Formula & Theory & Remark & W_sep [J/m2] \\
\hline
Pa-3 RuSe2(100) on P4mm BaTiO3(110), fit 3 & ML-r²SCAN+rVV10 & this method failed a lab check & 0.88 \\